Neural-network predictions for materials that may not exist

Crystal	Symmetry	Method	Hole effective mass m_h* [m0]
monoclinic Mg₇NbPb₂N₉	P2₁/m	ML-r2SCAN meta-GGA	1.4